Rough figures, taken from calculations and perturbed at random.

Our approximate r2SCAN+rVV10 with HSE06 band edges estimate of the valence offset (film less substrate) for tantalum pentoxide (100) (C2/c)/hafnium oxide (110) (Fm-3m) is about 0.1 eV.
In the case of platinum manganese (101) (P4/mmm)/beryllium silicon nitride (100) (Pna2$_1$) (remark: this method failed a lab check: a barrier's change between two metals on one substrate), the electron barrier from approximate r2SCAN+rVV10 with HSE06 band edges is 4.06 eV.
If you need the partition energy (inside In0.5Ga0.5P less inside GaAs) for Bi in place of As or P at the interface of In0.5Ga0.5P on GaAs(001) (1.56×10¹⁴ per cm²), approximate HSE06 gives about 0.20 eV.
If approximate r²SCAN is used for In substituting for Ge or Si at the interface of Ge grown on Si$_{0.25}$Ge$_{0.75}$(001) (1.59×10¹⁴ per cm²) (remark: the alloy is an ordered stand-in), the resulting segregation energy (from the interior of Si0.25Ge0.75) is -0.20 eV.
When Be migration by the vacancy mechanism in AlAs (F-43m, zinc-blende, on Al's site, paired with a vacancy of Al, charge -4) (remark: The guest and the vacancy have formal charges of one sign, so they may repel, and be kept together only by the definition) is treated with approximate r²SCAN, the top of the highest hop in which the guest moves is 1.98 eV.
System: niobium monoxide deposited on diamond(110) (remark: this method failed its lab check); functional: approximate r2SCAN with HSE06 band edges; electron barrier: 4.16 eV.
The approximate HSE06 number for the binding energy (positive if they attract) (between neutral defects) of As on Ga's site next to Ga on As's site in zinc-blende GaAs (F-43m) is 3.0 eV.
The predicted hole barrier from the lower sheet into the upper for the 2D heterostructure WTeS/MoTeSe (remark: this method failed a lab check: barrier for holes), using approximate r2SCAN+rVV10 with HSE06 band edges, is about 0.2 eV.
Approximate HSE06 (VASP, unrelaxed, k points: 2) | the phosphorus dopant replacing silicon at site 3 of plane 2, next to 1 Ti, 2 Ge and 2 Si atoms, at the interface between Si$_{0.5}$Ge$_{0.5}$ and amorphous Ti$_{0.62}$(Si,Ge)0.38 (sample 2) | shift of the electron barrier | about -0.2 eV
We consider a pair made of an Al dopant on a La site and an Al dopant on a La site (Al$_{\mathrm{La}}$–Al$_{\mathrm{La}}$) in A-lanthanum(III) oxide, for which the approximate HSE06 binding energy (positive if they attract) (between neutral defects) is about 0.15 eV.
For vacancy-mediated Cl diffusion on the O sublattice in wurtzite beryllium monoxide (q = +3) (remark: The guest and the vacancy have formal charges of one sign, so they may repel, and be kept together only by the definition), we find the approximate r²SCAN migration barrier (within the (0 0 1) plane) to be about 2.5 eV.
At the approximate HSE06 level, the migration barrier (in all three dimensions) for H migration by the interstitial mechanism in In2O3 (Ia-3, bixbyite, charge +1) is about 0.93 eV.
The short answer is that the approximate r²SCAN segregation energy per defect for a (10-12) GB in Ru with P inserted in interstice 2 is -1.45 eV.
Here the segregation energy from the bulk for In substituting for Ge in plane 3 at the interface of amorphous Ti$_{0.33}$(Si,Ge)0.67 on Si$_{0.5}$Ge$_{0.5}$ (site 4, with 1 Ti, 1 Ge and 3 Si neighbors, sample 4) is given by approximate r2SCAN (VASP, relaxed, cells: 2, spin orbit: False) as -0.8 eV.
